{"formula": "InS2H(010)", "sg": "Pmn21, no. 31", "xc": "ML-r²SCAN", "surface energy [J/m²]": 0.2}
{"formula": "TaYO4(100)", "sg": "Pna21, no. 33", "xc": "ML-r²SCAN", "surface energy [J/m²]": 1.3}